According to ML-HSE06, NbNp3FrO10 (I4/mmm) has a formation energy of -3.05 eV per atom.
At the ML-HSE06 level, RuIn3TiBr2 (P4_2/m) shows an estimated band gap of 0.52 eV.
At the ML-r2SCAN+rVV10 with HSE06 band edges level, I4/mcm W5Si3(101) on P-4m2 InGaAs2(100) [zincblende (110)] (remark: this method failed a lab check) shows an electron barrier of -0.05 eV.
According to ML-r²SCAN, Mg in Ta at 600 K has a free energy of segregation to grain boundaries of -0.64 eV.
At the ML-r²SCAN level, a neutral missing germanium atom (V_{Ge}) in NbMgGe (P4/nmm) (Ge-rich) shows a formation energy of 2.97 eV.
At the ML-r2SCAN+rVV10 with HSE06 band edges level, potassium-site strontium (Sr_{K}) in Al2K3As3 (P2_1/m) (remark: further charges may be stable) shows a transition level above valence band (+1/0) of 2.02 eV.
At the ML-HSE06 level, Rb3HfS4 (Fddd) shows an electronic permittivity of 3.27.
According to ML-r2SCAN and r2SCAN+rVV10, AlInTe4Pb (R3m) has an electronic permittivity of 10.2.
According to ML-HSE06, the (221) surface of CH2O2F2 (C2/c) (from the bulk band edges) has an ionization energy of 9.74 eV.
At the ML-r2SCAN+rVV10 with HSE06 band edges level, 4H SiC(11-20) on Fd-3m Ge(100), fit 4 shows a valence offset (film less substrate) of -1.63 eV.
At the ML-r²SCAN level, TiYF7 (P2_1/c) (remark: without LO-TO splitting) shows a highest zone-center phonon of 684 cm⁻¹.
According to ML-r²SCAN, the (10-1) surface of Ra8CrSb7O24 (P-1) has a surface energy of 0.60 J/m².
At the ML-HSE06 + spin-orbit coupling level, the In0.6875Al0.125Ga0.1875P/HgZnSe (50% Hg) heterojunction grown on GaAs(001) (remark: this method failed a lab check) shows an electron barrier from the first layer into the second of -0.95 eV.
At the ML-r2SCAN with hybrid band edges level, amorphous La0.8Hf0.2O1.37N0.15 on GaAs (remark: a learned potential made the glass; this method failed a lab check) shows an electron barrier of 1.78 eV.
At the ML-r2SCANh level, ZnTa2ZrRb2Se13 (P2_1/c) shows a static dielectric constant of 10.8.
At the ML-r2SCAN+rVV10 with HSE06 band edges level, Fd-3m ScNi2(100) on Pm-3m BaZrO3(100) (remark: this method failed a lab check) shows an electron barrier of 0.65 eV.
According to ML-r2SCAN with HSE06 band edges, strontium-site cerium (Ce_{Sr}) in SrB2O4 (Pbcn) (at the chemical potential limit most favorable to the defect) (remark: further charges may be stable) has a formation energy with Fermi level in mid gap of 0.03 eV.
At the ML-r2SCAN+rVV10 level, AgCdLiGeSe4 (P31c) shows a mean lattice thermal conductivity with one isotope of each element at 300 K by the Boltzmann equation in r2SCAN of 0.95 W/(m K).
At the ML-r²SCAN level, the (0001) surface of Al3MgLa6AsSe13 (P3) shows a surface energy of 0.61 J/m².
According to ML-DD-RSH-CAM, V on O's site in Zn(VH3)CO3 (Pna21) (remark: further charges may be stable) has a transition level above valence band (+1/0) of 3.71 eV.
At the ML-r2SCAN+rVV10 with HSE06 band edges level, a ZrSi (010)/InP (110) stack, fit 4 (remark: this method failed a lab check) shows an electron barrier of 0.37 eV.
According to ML-r2SCAN+rVV10, ZrMg2Ca12As8Te4 (P2) has a bulk modulus of 48.3 GPa.
At the ML-r²SCAN level, Sc2MoO6 (P321) shows an electron effective mass of 2.31 electron masses.
At the ML-r2SCAN with HSE06 band edges level, a missing phosphorus atom (V_{P}) in BeGeAsP (I2_12_12_1) (at the chemical potential limit most favorable to the defect) (remark: further charges may be stable) shows a formation energy with Fermi level in mid gap of 2.00 eV.